Machine-learning estimates (not first-principles results):

When the (0001) surface of Mn3Si (P63/mmc) is calculated with ML-DFT (r2SCAN), the surface energy is 1.65 J/m².
We ran ML-r²SCAN+rVV10 on NiSb (0001) on an orthorhombic BaTiO₃ (100) substrate (remark: this method failed a lab check) and found that its work of separation is 1.90 J/m².
When a Rh (111) contact to single-layer MoTe₂ is calculated with ML-r²SCAN+rVV10 with HSE06 band edges (remark: this method failed a lab check), the electron barrier is 0.81 eV.
We ran ML-r²SCAN+rVV10 with HSE06 band edges on a TiTe₂ contact to single-layer ZrSe₂ (remark: this method failed a lab check) and found that its electron barrier is 0.26 eV.
We ran ML-r²SCAN+rVV10 on NbGa₃ (101) on a Mg₃Nb₆O₁₁ (112̄0) substrate (remark: this method failed a lab check) and found that its work of separation is 2.07 J/m².
We ran ML-DFT (r2SCAN) on non-crystalline Bi₃₀.₃Zr₈.₁O₆₁.₆ (remark: a learned potential made the glass) and found that its static dielectric constant is 25.6.
We ran ML-DFT (r2SCAN) on trigonal K₆Ba₂Co₄ClO₁₁ (P31m, No. 157) (temp. 300 K) and found that its isotopically pure lattice thermal conductivity is 1.02 W/(m K).
We ran ML-DFT (r2SCAN) on the (110) surface plane of tetragonal Mg₇Au₂In (I4/mmm, No. 139) and found that its adsorption energy of H by r2SCAN is -0.27 eV.